These calculated values have been blurred a little, so none is exact

| formula | space group | system | functional | remark | result |
|---|---|---|---|---|---|
| 4H-SiC | P63mc | C on Si's site next to Sc on Si's site | approximate HSE06 hybrid DFT | - | binding energy (Fermi energy at mid-gap, energy cost of separating the pair) 0.18 eV |
| β-Ga2O3 | C2/m | F on O's site next to Ti on Ga's site | approximate HSE06 hybrid DFT | - | binding energy (neutral pair from neutral constituents, energy cost of separating the pair) 0.01 eV |
| wurtzite GaN | P63mc | Ca on Ga's site next to a vacancy of Ga | approximate HSE06 hybrid DFT | Ca_Ga–v_Ga can rearrange into a lower defect | binding energy ((Ca$_{\mathrm{Ga}}$–v$_{\mathrm{Ga}}$)$^{3-}$ from Ca$_{\mathrm{Ga}}^{1-}$ + v$_{\mathrm{Ga}}^{2-}$, energy cost of separating the pair) -0.67 eV |
| monoclinic HfO$_2$ | - | Y–Cu complex (Y$_{\mathrm{Hf}}$–Cu$_{\mathrm{i}}$) | approximate HSE06 hybrid DFT | - | binding energy (Fermi energy at the conduction band edge, energy cost of separating the pair) -0.01 eV |
| α-Al$_2$O$_3$ | - | F–N complex (F$_{\mathrm{O}}$–N$_{\mathrm{O}}$) | approximate HSE06 hybrid DFT | - | binding energy ((F$_{\mathrm{O}}$–N$_{\mathrm{O}}$)$^{0}$ from F$_{\mathrm{O}}^{1+}$ + N$_{\mathrm{O}}^{1-}$, energy cost of separating the pair) 1.24 eV |
| quartz (SiO$_2$) | P3$_2$21 | F–Sn complex (F$_{\mathrm{O}}$–Sn$_{\mathrm{Si}}$) | approximate HSE06 hybrid DFT | - | binding energy ((F$_{\mathrm{O}}$–Sn$_{\mathrm{Si}}$)$^{1+}$ from F$_{\mathrm{O}}^{1+}$ + Sn$_{\mathrm{Si}}^{0}$, energy cost of separating the pair) 0.21 eV |